Surrogate-model predictions

[ML-predicted HSE06 hybrid DFT] zinc-blende gallium monoarsenide, gallium–sodium defect pair (Ga_As–Na_i): binding energy (positive if they attract) (between neutral defects) = 1.45 eV
[estimated HSE06 hybrid DFT] diamond cubic Si in Fd-3m, interstitial Li next to interstitial Ni: binding energy (positive if they attract) (Fermi level at mid-gap) = 0.08 eV
[ML-HSE06 hybrid DFT] monoclinic zirconium(IV) oxide, phosphorus–lithium defect pair (P_O–Li_i): binding energy (positive if they attract) (P_O(+3) + Li_i(+1) → P_O–Li_i(+4)) = -0.1 eV
[ML-predicted HSE06 hybrid DFT] 4H-carborundum in P63mc, no. 186, substitutional palladium impurity at the silicon site neighboring vanadium in an interstitial position: binding energy (positive if they attract) (Pd_Si(0) + vanadium_i(+2) → Pd_Si–vanadium_i(+2)) = 1.7 eV
[estimated HSE06 hybrid DFT] polar orthorhombic hafnium(IV) oxide in Pca21, no. 29, calcium–molybdenum defect pair (Ca_Hf–Mo_Hf): binding energy (positive if they attract) (Ca_Hf(-2) + Mo_Hf(-2) → Ca_Hf–Mo_Hf(-4)) = -0.47 eV
[estimated HSE06 hybrid DFT] beta-gallium sesquioxide, tin–cobalt defect pair (Sn_Ga–Co_i): binding energy (positive if they attract) (between neutral defects) = -0.43 eV
[ML-HSE06 hybrid DFT] zinc-blende aluminium arsenide, cadmium–cobalt defect pair (Cd_Al–Co_i): binding energy (positive if they attract) (between neutral defects) = 2.5 eV
[ML-estimated HSE06 hybrid DFT] zinc-blende SiGe in F-43m, Be on Si's site next to N on Si's site, an ordered alloy: binding energy (positive if they attract) (between neutral defects) = 1.11 eV
[ML-estimated HSE06 hybrid DFT] alpha-aluminum(III) oxide, iron–magnesium defect pair (Fe_Al–Mg_Al): binding energy (positive if they attract) (Fermi level at the valence band's top) = 0.15 eV
[ML-predicted HSE06 hybrid DFT] bixbyite In2O3 in Ia-3, Mg on In's site next to Y on In's site: binding energy (positive if they attract) (Mg_In(-1) + Y_In(0) → Mg_In–Y_In(-1)) = 0.03 eV
[estimated HSE06 hybrid DFT] beta-trisilicon tetranitride, sulfur–zinc defect pair (S_N–Zn_Si): binding energy (positive if they attract) (S_N(+1) + Zn_Si(-2) → S_N–Zn_Si(-1)) = 2.1 eV
[ML-predicted HSE06 hybrid DFT] Si2N2O in Cmc21, C on Si's site next to P on O's site: binding energy (positive if they attract) (C_Si(-2) + P_O(-1) → C_Si–P_O(-3)) = 0 eV
[ML-HSE06 hybrid DFT] indium gallium zinc oxide in P2/m, no. 10, zirconium–lithium defect pair (Zr_In–Li_i), ordered alloy structure: binding energy (positive if they attract) (between neutral defects) = -0.25 eV
[ML-HSE06 hybrid DFT] hafnium zirconate in Pc, no. 7, indium–cobalt defect pair (In_Zr–Co_i), ordered alloy structure: binding energy (positive if they attract) (Fermi level at mid-gap) = 0.53 eV
[estimated HSE06 hybrid DFT] wurtzite zinc monoxide, zirconium–beryllium defect pair (Zr_Zn–Be_i): binding energy (positive if they attract) (Zr_Zn(+2) + Be_i(+2) + 2 e⁻ → Zr_Zn–Be_i(+2)) = -0.76 eV
[ML-HSE06 hybrid DFT] zinc-blende InP in F-43m, Ga on P's site next to Mg on In's site: binding energy (positive if they attract) (Ga_P(+4) + Mg_In(-1) → Ga_P–Mg_In(+3)) = 1.7 eV
[surrogate HSE06 hybrid DFT] wurtzite AlN in P63mc, As on N's site next to Te on N's site: binding energy (positive if they attract) (As_N(0) + Te_N(+1) → As_N–Te_N(+1)) = 0.12 eV
[surrogate HSE06 hybrid DFT] α-quartz SiO2 in P3221, Ba on Si's site next to Ga on Si's site: binding energy (positive if they attract) (Ba_Si(+2) + Ga_Si(0) → Ba_Si–Ga_Si(+2)) = 1.48 eV
[ML-predicted HSE06 hybrid DFT] zinc-blende ZnSe in F-43m, Sr on Zn's site next to Ti on Zn's site: binding energy (positive if they attract) (Fermi level at the conduction band's bottom) = 0.11 eV
[ML-HSE06 hybrid DFT] molybdenite (moly disulfide) in P63/mmc, no. 194, beryllium–oxygen defect pair (Be_i–O_i): binding energy (positive if they attract) (Be_i(+1) + O_i(0) → Be_i–O_i(+1)) = 0.32 eV
[ML-predicted HSE06 hybrid DFT] rhombohedral lanthanum aluminium oxide in R-3c, no. 167, phosphorus–titanium defect pair (P_La–Ti_Al): binding energy (positive if they attract) (P_La(0) + Ti_Al(+1) → P_La–Ti_Al(+1)) = 0.49 eV
[estimated HSE06 hybrid DFT] CaF2 in Fm-3m, O on F's site next to Se on F's site: binding energy (positive if they attract) (O_F(+1) + Se_F(+3) → O_F–Se_F(+4)) = 0.72 eV
[ML-estimated HSE06 hybrid DFT] diamond-cubic germanium in Fd-3m, no. 227, manganese–nitrogen defect pair (Mn_Ge–N_Ge): binding energy (positive if they attract) (Mn_Ge(0) + N_Ge(0) → Mn_Ge–N_Ge(0)) = 1.41 eV
[ML-HSE06 hybrid DFT] wurtzite gallium mononitride in P63mc, no. 186, arsenic–fluorine defect pair (As_N–F_i): binding energy (positive if they attract) (As_N(0) + F_i(-1) → As_N–F_i(-1)) = 0.16 eV
[ML-predicted HSE06 hybrid DFT] ZnTe in F-43m, Ca on Zn's site next to N on Te's site: binding energy (positive if they attract) (Fermi level at the valence band's top) = 0.57 eV
[estimated HSE06 hybrid DFT] zinc-blende ZnS in F-43m, Al on Zn's site next to Si on Zn's site: binding energy (positive if they attract) (Al_Zn(+1) + Si_Zn(0) → Al_Zn–Si_Zn(+1)) = 0.23 eV
[estimated HSE06 hybrid DFT] zirconium(IV) silicate in I41/amd, no. 141, carbon–gallium defect pair (C_O–Ga_Si): binding energy (positive if they attract) (Fermi level at the valence band's top) = 2.31 eV
[surrogate HSE06 hybrid DFT] hexagonal La2O3 in P-3m1, Ge on La's site next to Zn on La's site: binding energy (positive if they attract) (Ge_La(+1) + Zn_La(+2) → Ge_La–Zn_La(+3)) = 0.46 eV
[surrogate HSE06 hybrid DFT] cubic scandium sesquioxide, phosphorus–titanium defect pair (P_Sc–Ti_Sc): binding energy (positive if they attract) (P_Sc(+2) + Ti_Sc(+1) → P_Sc–Ti_Sc(+3)) = 0.1 eV
[ML-estimated HSE06 hybrid DFT] rutile tin(IV) oxide, beryllium–fluorine defect pair (Be_Sn–F_O): binding energy (positive if they attract) (Be_Sn(-1) + F_O(+1) → Be_Sn–F_O(0)) = 1.21 eV
[surrogate HSE06 hybrid DFT] zircon-type hafnium(IV) silicate, boron–zinc defect pair (B_Hf–Zn_Si): binding energy (positive if they attract) (B_Hf(0) + Zn_Si(0) → B_Hf–Zn_Si(0)) = 1.58 eV